Approximate values from a learned model for materials that may not exist.

ML-r2SCAN run on HoGa4Ge4Pd13 (P3m1) finished: luminous transmittance of a 10 nm thick film = 25 %
ML-r2SCAN run on Ca9B6Pd20Pt15W2 (R-3m) finished: ε2^inter(1.25 eV) = 33
ML-r2SCAN run on SnTiO4 (P1), at 300 K finished: mode-heat-capacity-weighted average anharmonic linewidth as a percentage of frequency = 2.1
ML-r2SCAN run on MgGe2Sn (P2/m) finished: bandwidth of hyperbolic dispersion = 0.00 eV